Machine-learning estimates, not calculations

Y3Al5O12 (space group Ia-3d), As(O) diffusing via V(O) [+3], garnet / surrogate HSE06 / hopping barrier for long-range diffusion 1.93 eV
monoclinic HfO2, nearest-neighbour configuration of an extra H atom between lattice sites and O substituting for Hf / ML-estimated HSE06 / binding energy (positive if they attract) (O_Hf(-3) + H_i(+1) → O_Hf–H_i(-2)) 2.24 eV